Learned estimates of DFT results for known or invented materials:

When OsRu on amorphous SiO2 is calculated with ML-r²SCAN (remark: a learned potential made the glass), the work of separation with slabs frozen at the interface geometry is 0.88 J m⁻².
When the a-HfSiO$_{4}$–V$_{3}$Hf interface, interfacial oxygen 2 nm⁻² is calculated with ML-r²SCAN (remark: a learned potential made the glass), the work of separation with slabs frozen at the interface geometry is 2.45 J m⁻².
When Tc3Al on amorphous ZrO2 is calculated with ML-r²SCAN (remark: a learned potential made the glass), the work of separation with slabs frozen at the interface geometry is 2.51 J m⁻².
When the a-ZrO$_{2}$–crystalline NbVN$_{2}$ interface, interfacial oxygen 7 nm⁻² is calculated with ML-r²SCAN (remark: a learned potential made the glass), the work of separation with slabs frozen at the interface geometry is 4.05 J m⁻².
When the a-HfO$_{2}$–Zn$_{3}$Ir interface is calculated with ML-r²SCAN (remark: a learned potential made the glass), the work of separation with slabs frozen at the interface geometry is 1.27 J m⁻².
We ran ML-r²SCAN on the a-Al$_{2}$O$_{3}$–crystalline WMoC$_{2}$ interface (remark: a learned potential made the glass) and found that its work of separation with slabs frozen at the interface geometry is 0.97 J m⁻².
We ran ML-r²SCAN on crystalline MoZrC2 on amorphous Al2O3 (remark: a learned potential made the glass) and found that its work of separation with slabs frozen at the interface geometry is 1.31 J m⁻².
We ran ML-r²SCAN on InRu on amorphous HfO2 (remark: a learned potential made the glass) and found that its work of separation with slabs frozen at the interface geometry is 0.51 J m⁻².
We ran ML-r²SCAN on the a-HfO$_{2}$–crystalline VN interface (remark: a learned potential made the glass) and found that its work of separation with slabs frozen at the interface geometry is 1.80 J m⁻².
We ran ML-r²SCAN on ScIr on amorphous SiO2 (remark: a learned potential made the glass) and found that its work of separation with slabs frozen at the interface geometry is 2.41 J m⁻².
We ran ML-r²SCAN on the a-HfO$_{2}$–crystalline HfSbN$_{2}$ interface (remark: a learned potential made the glass) and found that its work of separation with slabs frozen at the interface geometry is 1.54 J m⁻².
We ran ML-r²SCAN on the a-SiO$_{2}$–crystalline Zr$_{3}$HfC$_{4}$ interface (remark: a learned potential made the glass) and found that its work of separation with slabs frozen at the interface geometry is 1.08 J m⁻².
We ran ML-r²SCAN on crystalline Hf3NbN4 on amorphous HfSiO4 with 7 O/nm² between them (remark: a learned potential made the glass) and found that its work of separation with slabs frozen at the interface geometry is 3.66 J m⁻².
When the a-ZrO$_{2}$–largely disordered NiTl interface is calculated with ML-r²SCAN (remark: a learned potential made the glass), the work of separation with slabs frozen at the interface geometry is 0.49 J m⁻².
When WCd on amorphous Al2O3 is calculated with ML-r²SCAN (remark: a learned potential made the glass), the work of separation with slabs frozen at the interface geometry is 0.70 J m⁻².
When the a-SiO$_{2}$–crystalline HfTaC$_{2}$ interface is calculated with ML-r²SCAN (remark: a learned potential made the glass), the work of separation with slabs frozen at the interface geometry is 1.07 J m⁻².